Q: What does an ML model of the study of a defect (r²SCAN+rVV10, against HSE06's band edges) give for H at an interstitial site in ordered CaTa0.5Nb0.5O2 (Amm2, No. 38) (remark: further charges may be stable)?
A: The defect's formation energy in mid-gap, under the growth that favours it is 1.96 eV.

Q: What does ML-r²SCAN+rVV10 with HSE06 band edges give for antisite Sb on the Bi sublattice in Ra2MgBiSb (Cmc21, No. 36) (under the most favorable growth conditions for the defect) (remark: further charges may be stable)?
A: The formation energy with Fermi level in mid gap is -0.02 eV.

Q: What does an ML model of the study of a defect (r²SCAN, against HSE06's band edges) give for Ni at an interstitial site in LiCd2AlSiP4 (C2, No. 5) (remark: further charges may be stable)?
A: The defect's formation energy in mid-gap, under the growth that favours it is 1.59 eV.

Q: What does ML-r²SCAN+rVV10 with HSE06 band edges give for a substitutional Pb impurity at the Bi site in SrMg2Bi2 (P-3m1, No. 164) (under the most favorable growth conditions for the defect) (remark: further charges may be stable)?
A: The formation energy with Fermi level in mid gap is 0.16 eV.

Task: estimate the ML-r²SCAN+rVV10 with HSE06 band edges result for a substitutional Si impurity at the In site in ordered CuIn0.5Al0.5Te2 (I-4, No. 82) (under the most favorable growth conditions for the defect) (remark: further charges may be stable).
Answer: formation energy with Fermi level in mid gap 0.79 eV

Q: What does ML-r²SCAN with HSE06 band edges give for a substitutional S impurity at the Cl site in KZn2(BO3)Cl2 (R32, No. 155) (under the most favorable growth conditions for the defect) (remark: further charges may be stable)?
A: The formation energy with Fermi level in mid gap is 2.03 eV.

Q: What does ML-r²SCAN with HSE06 band edges give for a substitutional C impurity at the As site in ordered BeSn0.5Si0.5As2 (I-4, No. 82) (under the most favorable growth conditions for the defect) (remark: further charges may be stable)?
A: The formation energy with Fermi level in mid gap is 2.01 eV.

Task: estimate the ML-r²SCAN+rVV10 with HSE06 band edges result for F on S's site in As2Se2S (C2/m) (in the growth that favours it most) (remark: further charges may be stable).
Answer: formation energy with Fermi level in mid gap 0.61 eV